Surrogate-model predictions for known or invented materials

Calculations on MgZnSe2 (space group No. 122) with ML-r2SCAN+rVV10 and r2SCAN yield a sum of infrared (IR) band intensities of 940 km/mol.

Calculations on Ba3Sr9Al4O16F4 (space group No. 89) with ML-r²SCAN yield a sum of infrared (IR) band intensities of 20119 km/mol.

Calculations on Mg3As8P4Pb3O36 (space group No. 148) with ML-r2SCAN+U and HSE06 yield a sum of infrared (IR) band intensities of 31215 km/mol.

Calculations on C14H24Cl12MnN8Re6 (space group No. 225) with ML-r2SCAN+rVV10 and HSE06 yield a sum of infrared (IR) band intensities of 3401 km/mol.

With ML-r²SCAN, we obtain for Cd2BeS3 (space group No. 44) a sum of infrared (IR) band intensities of 2495 km/mol.

With ML-r2SCAN+rVV10 and r2SCAN, we obtain for SrLaAgTeSe2 (space group No. 63) a sum of infrared (IR) band intensities of 1208 km/mol.

Calculations on Ba3Nd2Gd4Zn3O15 (space group No. 215) with ML-r²SCAN yield a sum of infrared (IR) band intensities of 20570 km/mol.

Calculations on Na3Sc(BiO3)2 (space group P21/c) with ML-r²SCAN yield a sum of infrared (IR) band intensities of 8659 km/mol.

Calculations on BaHo2Ti3O10 (space group No. 63) with ML-r²SCAN yield a sum of infrared (IR) band intensities of 22515 km/mol.

Calculations on CaMo2O7 (space group No. 62) with ML-r²SCAN yield a sum of infrared (IR) band intensities of 6943 km/mol.

Calculations on Ni2Al6S11 (space group Pnnm) with ML-r²SCAN yield a sum of infrared (IR) band intensities of 9759 km/mol.

Calculations on Sr2CoSbO6 (space group No. 14) with ML-r2SCAN+U and HSE06 yield a sum of infrared (IR) band intensities of 9880 km/mol.

Calculations on TlZn2GaS4 (space group No. 121) with ML-r²SCAN yield a sum of infrared (IR) band intensities of 2500 km/mol.

Calculations on Mn3VSe4 (space group No. 215) with ML-r2SCAN+U+rVV10 and HSE06 yield a sum of infrared (IR) band intensities of 970 km/mol.

Calculations on Ca2NiF6 (space group No. 136) with ML-r2SCAN+U and HSE06 yield a sum of infrared (IR) band intensities of 2381 km/mol.

With ML-PBEsol+U, we obtain for Sr2Cu3O4Cl2 (space group No. 139) a sum of infrared (IR) band intensities of 4548 km/mol.

With ML-r²SCAN, we obtain for Cu2SiTe2O (space group No. 36) a sum of infrared (IR) band intensities of 2676 km/mol.

With ML-r²SCAN, we obtain for Cu3VTe2Se2 (space group No. 35) a sum of infrared (IR) band intensities of 217 km/mol.

With ML-r2SCAN+U, we obtain for Ba4TaNbCr2O12 (space group No. 28) a sum of infrared (IR) band intensities of 25593 km/mol.

Calculations on Gd3V5W3O23 (space group No. 2) with ML-r2SCAN+U and HSE06 yield a sum of infrared (IR) band intensities of 38168 km/mol.

Calculations on CaLa3CrAs4O14 (space group Pm) with ML-PBEsol+U yield a sum of infrared (IR) band intensities of 16828 km/mol.

Calculations on ZnNiGaO4 (space group No. 15) with ML-r2SCAN+U and HSE06 yield a sum of infrared (IR) band intensities of 3847 km/mol.

Calculations on CaBi4Te7 (space group No. 164) with ML-r2SCAN+rVV10 and r2SCAN yield a sum of infrared (IR) band intensities of 5270 km/mol.

With ML-r²SCAN, we obtain for ZrMo2S8 (space group R3) a sum of infrared (IR) band intensities of 2518 km/mol.

Calculations on Sr2Zr3O8 (space group No. 62) with ML-r²SCAN yield a sum of infrared (IR) band intensities of 13503 km/mol.

With ML-r2SCAN+U and HSE06, we obtain for MnCrPO6 (space group No. 102) a sum of infrared (IR) band intensities of 11539 km/mol.

Calculations on Bi2In4S9 (space group No. 165) with ML-r²SCAN yield a sum of infrared (IR) band intensities of 10317 km/mol.

With ML-r2SCAN+U and PBEsol+U, we obtain for SmMnOS2 (space group C2/m) a sum of infrared (IR) band intensities of 3628 km/mol.

Calculations on SrCa2PC2O6F5 (space group No. 2) with ML-r²SCAN yield a sum of infrared (IR) band intensities of 8999 km/mol.

Calculations on Sr5Ag2O8 (space group No. 139) with ML-r²SCAN yield a sum of infrared (IR) band intensities of 7605 km/mol.

With ML-r²SCAN, we obtain for BaLu2Ti3O10 (space group No. 63) a sum of infrared (IR) band intensities of 21968 km/mol.

Calculations on Cd3Hg3Se4S2 (space group No. 2) with ML-r2SCAN+rVV10 and r2SCAN yield a sum of infrared (IR) band intensities of 2467 km/mol.